BaSe2 (#14); ML-r2SCAN+rVV10; C11 55 GPa
Na4EuN2 (C2/m); ML-r2SCAN; reflectance at the dip minimum 15 %